Machine-learning estimates, not calculations

crystal  theory  remark  work of separation [J m⁻²]
P63/mmc Nb2AlC(10-10) on Fm-3m Al(100)  ML-predicted r²SCAN+rVV10  -  2.36
chromium (110)/niobium disilicide (11−21)  ML-predicted r²SCAN+rVV10  this method has passed no lab check, and failed one on pairs that react  4.02